These calculated values have been blurred a little, so none is exact.

Entry for Si on Al's site next to interstitial H in rhombohedral LaAlO3 (R-3c) (remark: Si_Al–H_i(+2) is lower with its parts further apart): approximate HSE transition level below conduction band (+2/0) = 1.51 eV.
This section concerns Sn substituting for Ga or In at the In0.5Ga0.5P/GaAs(001) interface (sheet concentration of 1.56×10¹⁴ atoms/cm²), whose energy relative to the main interface site (in place of Ga, in the interior of GaAs) in approximate HSE is 0.05 eV.
Evaluating the binding energy (positive if they attract) (between neutral defects) for Nb_Ti–V_O in rutile TiO2 (remark: sensitive to the host's soft mode) with approximate HSE gives -0.28 eV.
The predicted lowest energy found relative to the nearest pair (charge -2, 4.51 Å apart) for N_O–N_O in anatase TiO2 (I4_1/amd, #141) (remark: a level of N_O–N_O may be missing), using approximate r²SCAN, is about -0.11 eV.
